formula  space group  theory  adsorption energy of S by r2SCAN [eV]
Fe3PtB2(0 1 0) surface  P-1, triclinic  ML-r²SCAN  -1.97